These calculated values have been blurred a little, so none is exact

Crystal; Symmetry; System; Functional; Remark; Result
cubic Sc2O3; -; vacancy on the oxygen sublattice next to nitrogen substituting for oxygen (V_O–N_O); approximate HSE06; -; transition level (+4/+2) above E_v 1.47 eV
4H-SiC; P63mc, hexagonal; titanium substituting for silicon next to phosphorus substituting for carbon (Ti_Si–P_C); approximate HSE06; -; donor level (+1/0) above E_v 2.39 eV
ZnS; F-43m; Ag migration by the interstitial mechanism, zinc-blende, charge +1; approximate HSE06; -; energy barrier for three-dimensional migration 0.72 eV
monoclinic HfO2; P21/c, monoclinic; tantalum substituting for hafnium next to sulfur substituting for oxygen (Ta_Hf–S_O); approximate HSE06; "S_O–Ta_Hf(+5) may not be converged; the host may rearrange around S_O–Ta_Hf(+5); a level of S_O–Ta_Hf may be missing"; transition level (+5/+3) above E_v 1.42 eV
HfZrO4; Pc, monoclinic; tungsten substituting for hafnium next to carbon substituting for oxygen (W_Hf–C_O), ordered mixed crystal; approximate HSE06; -; pairing energy (energy cost of separating the pair) for (C_O–W_Hf)^{-1} formed from C_O^{-2} + W_Hf^{+1} 1.61 eV
alpha-quartz SiO2; P3221, trigonal; copper interstitial next to carbon substituting for oxygen (Cu_i–C_O); approximate HSE06; "C_O–Cu_i(+3) may not be converged; the host may rearrange around C_O–Cu_i(+3)"; triple donor level (+3/+2) above E_v 0.1 eV
bixbyite In2O3; Ia-3, cubic; fluorine substituting for oxygen next to fluorine substituting for oxygen (F_O–F_O); approximate HSE06; -; pairing energy (energy cost of separating the pair) for Fermi energy at the conduction band edge 0.14 eV
monoclinic ZrO2; P21/c, monoclinic; fluorine substituting for oxygen next to fluorine substituting for oxygen (F_O–F_O); approximate HSE06; -; donor level (+1/0) above E_v 5.37 eV
GaP; -; vacancy on the gallium sublattice next to tellurium substituting for phosphorus (V_Ga–Te_P); approximate HSE06; v_Ga can rearrange into a lower defect; pairing energy (energy cost of separating the pair) for (Te_P–V_Ga)^{-2} formed from Te_P^{+1} + V_Ga^{-3} 1.74 eV
alpha-Al2O3; R-3c; interstitial H next to interstitial O; approximate HSE06; -; transition level (+1/−1) above E_v 3.5 eV
WSe2; P63/mmc; Co migration by the interstitial mechanism, bulk 2H, charge +1, unpaired electrons: 2; approximate r2SCAN; -; E_mig within the (0 0 1) plane 0.52 eV
ZnO; -; nitrogen substituting for oxygen next to fluorine substituting for oxygen (N_O–F_O); approximate HSE06; -; pairing energy (energy cost of separating the pair) for Fermi energy at mid-gap 0.2 eV
β-Ga2O3; -; nitrogen substituting for oxygen next to hafnium substituting for gallium (N_O–Hf_Ga); approximate HSE06; -; pairing energy (energy cost of separating the pair) for (Hf_Ga–N_O)^{0} formed from Hf_Ga^{+1} + N_O^{-1} 0.77 eV
bixbyite Y2O3; Ia-3, cubic; migration of the titanium interstitial, q = +2, unpaired electrons: 2; approximate HSE06; -; energy barrier for three-dimensional migration 1.71 eV
cubic BAs; F-43m, cubic; silicon substituting for boron next to antisite arsenic on the boron sublattice (Si_B–As_B); approximate HSE06; -; pairing energy (energy cost of separating the pair) for Fermi energy at the valence band edge -0.91 eV
InGaZnO4; P2/m, monoclinic; fluorine interstitial next to aluminum substituting for gallium (F_i–Al_Ga), ordered mixed crystal; approximate HSE06; "Al_Ga–F_i can rearrange into a lower defect; F_i can rearrange into a lower defect"; pairing energy (energy cost of separating the pair) for Fermi energy at the conduction band edge 0.04 eV
anatase TiO2; I41/amd, tetragonal; aluminum substituting for titanium (Al_Ti); approximate HSE06; -; acceptor level (0/−1) above E_v 0.07 eV
AlN; -; zinc substituting for aluminum next to titanium substituting for aluminum (Zn_Al–Ti_Al); approximate HSE06; at or just beyond a band edge in HSE06; double acceptor level (−1/−2) above E_v 5.12 eV
h-BN; P63/mmc, hexagonal; vacancy on the boron sublattice next to carbon substituting for nitrogen (V_B–C_N); approximate HSE06; "C_N–v_B(+2) can rearrange into a lower defect; C_N–v_B(+1) can rearrange into a lower defect; C_N–v_B can rearrange into a lower defect"; double donor level (+2/+1) above E_v 2.15 eV
GaAs; -; zinc substituting for gallium next to tin substituting for gallium (Zn_Ga–Sn_Ga); approximate HSE06; -; pairing energy (energy cost of separating the pair) for (Sn_Ga–Zn_Ga)^{0} formed from Sn_Ga^{+1} + Zn_Ga^{-1} 0.1 eV
zircon-type HfSiO4; -; titanium substituting for hafnium next to nitrogen substituting for oxygen (Ti_Hf–N_O); approximate HSE06; -; pairing energy (energy cost of separating the pair) for (N_O–Ti_Hf)^{+1} formed from N_O^{+1} + Ti_Hf^{0} 0.57 eV
garnet Y3Al5O12; Ia-3d, cubic; migration of the germanium interstitial, q = +2; approximate HSE06; -; E_mig along [1 1 -1] 0.83 eV
beta-Si3N4; P63/m, hexagonal; vacancy on the nitrogen sublattice next to hafnium substituting for silicon (V_N–Hf_Si); approximate HSE06; -; pairing energy (energy cost of separating the pair) for (Hf_Si–V_N)^{+3} formed from Hf_Si^{0} + V_N^{+3} 1.21 eV
GaN; -; boron substituting for gallium (B_Ga); approximate HSE06; -; donor level (+1/0) above E_v -0.04 eV